amorphous SiO2/HfO2 with an oxide layer of 75% Rb and 25% Yb was studied in ML-r²SCAN (remark: a learned potential made the glass; this method failed a lab check; the HfO2 is largely crystalline), where its threshold shift equals -1.75 V.
the ZnO(000-1)–ZrOs interface was studied in ML-r2SCAN with HSE06 band edges (remark: this method failed a lab check), where its electron barrier equals 0.2 eV.
Cs2TeH28C30N2Cl8 (space group No. 160) was studied in ML-HSE06, where its predicted band gap equals 2.4 eV.
Within an ML model of the study of a defect (r2SCAN, against HSE06's band edges), H in an interstitial position in orthorhombic scandium molybdate (remark: further charges may be stable) is found to have a defect's formation energy in mid-gap, under the growth that favours it of 0.0 eV.